ML estimates for real and hypothetical materials.

Within ML-r2SCAN meta-GGA, Y2GeMoO8 [No. 82] is found to have a mean electron mass of 3.0 electron masses. Within ML-r2SCAN meta-GGA, ErMg3Te4AsP3 [No. 62] is found to have a mean electron mass of 0.70 electron masses. Cs2K2MgIn2As4 [No. 49] was studied in ML-r2SCAN meta-GGA, where its mean electron mass equals 0.208 electron masses. SiH [P-3m1] was studied in ML-r²SCAN+rVV10, where its mean electron mass equals 0.34 electron masses. Within ML-r2SCAN meta-GGA, PdZrO4 [No. 65] is found to have a mean electron mass of 0.56 electron masses. Within ML-r2SCAN meta-GGA, Sr3AlP3 [No. 14] is found to have a mean electron mass of 0.84 electron masses. Within ML-r2SCAN meta-GGA, TlMoF4 [P-1] is found to have a mean electron mass of 0.84 electron masses. Within ML-r²SCAN+U, Ca2Ta3WO12 [No. 166] is found to have a mean electron mass of 1.91 electron masses. Within ML-r²SCAN+rVV10, C14H13N5O5 [P-1] is found to have a mean electron mass of 8.9 electron masses. C14H6S4 [No. 15] was studied in ML-HSE06 with spin-orbit coupling where it matters, over all directions, where its mean electron mass equals 3.2 electron masses. Within ML-r²SCAN+rVV10, C18H14AuBr2RhS [No. 2] is found to have a mean electron mass of 4.4 electron masses. Within ML-r²SCAN+rVV10, Zn4Te3Se [P2/c] is found to have a mean electron mass of 0.161 electron masses. SrYCuFeO5 [No. 99] was studied in ML-r²SCAN+U, where its mean electron mass equals 0.97 electron masses. Within ML-r²SCAN+U, Li4CoO8 [No. 2] is found to have a mean electron mass of 8.4 electron masses. CsTl2LuF6 [R-3m] was studied in ML-r2SCAN meta-GGA, where its mean electron mass equals 0.63 electron masses. Within ML-r²SCAN+rVV10, ordered Al0.5InGa0.5PN [No. 7] is found to have a mean electron mass of 0.161 electron masses.